Formula  Symmetry  Theory  Phonon free energy F_ph(1000 K) [meV atom⁻¹]
Al1 Fe1 Mn1 Nb1 Rh15  P3  ML-r²SCAN  -369
As4 Ca1 Si2 Zn1  Cm  ML-r²SCAN  -376
Ag1 Al1 B5 Ga2 In1 O14  P2_1  ML-r²SCAN  -123
Se1 Te5 V1  Pnma  ML-r2SCAN+U  -503
La1 P1 Se3  Pnma  ML-r²SCAN  -448
Ag1 Ba2 Na1 O4  F-43m  ML-r²SCAN  -343
Bi6 O13 Sr4  Amm2  ML-r²SCAN  -333
Mg9Ga10As3P13  Pbam  ML-r2SCAN+rVV10  -320
Sr2PtO4  Pbam  ML-r²SCAN  -254
Ca2Ta7Ga3Rh9  P21/m  ML-r²SCAN  -416
LiLaCl4  I41/a  ML-r²SCAN  -397
Ca1 Ir1 O5 Sr1  P-1  ML-r2SCAN+U  -244
KLiBeF4  Cmc21  ML-r²SCAN  -248
Bi1 Cd2 K3 O6  C2/m  ML-r²SCAN  -308
B2 Cu1 Hf1 O6  R-3  ML-r²SCAN  -141
FeIn2Te4  Cm  ML-r2SCAN+rVV10  -518
Bi3 Cr3 Mg2 Mn2 O15  Pnma  ML-r²SCAN  -213
Bi6 Fe5 O24 Sb5  P6_3mc  ML-r²SCAN  -278
La4 N2 S3  Pnma  ML-r2SCAN+rVV10  -354
Co4 Yb1  C2/m  ML-r²SCAN  -403
As2 O8 Sn1 Ti1  P2_1/m  ML-r²SCAN  -217
Hf1 Se1  Pnma  ML-r²SCAN  -417
Ba1 Pd2 Si3  I4/mmm  ML-r²SCAN  -391
Tl6TeO6  R-3  ML-r²SCAN  -437
C1 Ni2 O6 Zr1  P2_1/c  ML-r2SCAN+U  -166
In3GaAs2Se8  Cmm2  ML-r2SCAN+rVV10  -468
La2 O3  Pnma  ML-r²SCAN  -309
Cu1 Mg1 Mn4 O8  P1  ML-r2SCAN+U  -194
Cl13 Cu1 Na2 Ti3  Imm2  ML-r2SCAN+rVV10  -398
Ca3 S1 Te2  Immm  ML-r2SCAN+rVV10  -426
Pt1 Sc1 Si1  Pnma  ML-r²SCAN  -355
LiSrNiF6  P-31c  ML-r2SCAN+U  -287